Sc₂CoIr₂ (Immm) by ML-DFT (r2SCAN) → resistivity times mean free path along best axis 11.6 ×10⁻¹⁶ Ω m²
Ag₂ZnSnS₄(103) [I4̄2m] on SiO₂(101̄0) [P3₂21] by ML-r2SCAN+rVV10 with HSE06 band edges → conduction offset (film less substrate) -3.18 eV
SrCaAsCl (R3m) by ML-r2SCAN+rVV10 shifted to the HSE06 gap → refractive index at long wavelengths 2.33
Bi5NiPd10Te7 (Cm) by ML-DFT (r2SCAN) → cohesive energy with spin-orbit coupling 3.27 eV/atom
La₂Pd₃Zn₄ (P4̄m2) by ML-DFT (r2SCAN) → elastic constant (C66) 16.6 GPa
Ti₃In₅ (P4/mmm) by ML-DFT (r2SCAN) → formation energy with spin-orbit coupling -0.19 eV/atom
WAu₂Zn₃ (C2/m) by ML-DFT (r2SCAN) → rms Fermi velocity 6.05 ×10⁵ m/s
Au₂SiSb₃ (Cmc2₁) by ML-r2SCAN+rVV10 → net moment 0.000 μB per atom